According to ML-DFT (r2SCAN), a dilute Co solute in Ag (Fm-3m) has a solution enthalpy referenced to the pure solute element of 1.19 eV.